These calculated values have been blurred a little, so none is exact

When substitutional Ti on the Hf site neighboring the Hf vacancy ($\mathrm{Ti_{Hf}}$–$\mathrm{V_{Hf}}$) in HfO$_2$ (hafnium oxide) in Pca2$_1$ is calculated with approximate HSE06 (remark: the host may rearrange around Ti_Hf–v_Hf(-1); Ti_Hf–v_Hf can rearrange into a lower defect; the host may rearrange around v_Hf(-1); v_Hf can rearrange into a lower defect), the binding energy (positive if they attract) (Ti_Hf(0) + v_Hf(-1) → Ti_Hf–v_Hf(-1)) is 0.52 eV.